formula & method & remark & barrier height Φ_Bn [eV] \\
\hline
film of TiIr on diamond(111) & ML-r2SCAN with HSE06 band edges & this method failed a lab check & 4.03 \\
film of TiNi2Ga on InGaAs2(110) & ML-r2SCAN with HSE06 band edges & this method failed a lab check & -0.25 \\
film of HfAl3 on SiGe(110) & ML-r2SCAN with HSE06 band edges & this method failed a lab check & 0.57 \\
film of PtSb on ZnO(0001) & ML-r2SCAN with HSE06 band edges & this method failed a lab check & -0.30 \\
film of V3B2 on H-terminated diamond(110) & ML-r2SCAN with HSE06 band edges & this method failed a lab check & 4.81 \\
film of ScCo on 6H-SiC(000-1) & ML-r2SCAN with HSE06 band edges & this method failed a lab check & 1.37 \\
film of Ta2Co on BAs(110) & ML-r2SCAN with HSE06 band edges & this method failed a lab check & 1.34 \\
film of Ni3Sn4 on ZnS(001) & ML-r2SCAN with HSE06 band edges & this method failed a lab check & 1.53 \\